Output of a DFT surrogate for known or invented materials (not first-principles results):

[ML-HSE06 hybrid DFT] K2CaMgSb2 (space group P-4m2), C on Sb's site (remark: further charges may be stable): acceptor ionization energy (0/−1) = 1.18 eV
[ML-r2SCAN meta-GGA] YTa3O9 (space group P1): optical dielectric constant = 4.97
[ML-r2SCAN+U] GdIO4 (space group C2/c, #15), (100)-oriented surface, from the bulk band edges: ionization energy = 6.23 eV
[ML-r2SCAN+rVV10] amorphous As18Al18Se64 (remark: a learned potential made the glass): mass density (ρ) = 4.14 g/cc